Machine-learning estimates, not calculations

- P6/mmm YCu5 (10-10) deposited on Fm-3m Na2Se (111): estimated r2SCAN+rVV10 (remark: this method failed a lab check: work of separation) work of separation 0.7 J/m²
- Pm-3m SmRh (110) deposited on Fm-3m Fe3Al (110): estimated r2SCAN+rVV10 work of separation 3.12 J/m²
- Pm-3n Cr3Si (111) deposited on P63/mmc WSe2 (0001): estimated r2SCAN+rVV10 (remark: this method failed a lab check: work of separation) work of separation 1.33 J/m²
- Pm-3m ThRh3 (110) deposited on C2/m CoGe (110): estimated r2SCAN+rVV10 work of separation 4.11 J/m²
- Pm-3m LaPd3 (110) deposited on P-4m2 AlInP2 (100) [zincblende (110)]: estimated r2SCAN+rVV10 (remark: this method failed a lab check: work of separation) work of separation 2.5 J/m²
- P-62m TaN (10-11) deposited on R-3m Bi (01-12): estimated r2SCAN+rVV10 work of separation 1.39 J/m²
- P-421c Pd4S (100) deposited on Cmc21 Bi2SiO5 (110): estimated r2SCAN+rVV10 (remark: this method failed a lab check: work of separation) work of separation 1.31 J/m²
- I41md TaP (001) deposited on Fm-3m KF (100): estimated r2SCAN+rVV10 (remark: this method failed a lab check: work of separation) work of separation 0.64 J/m²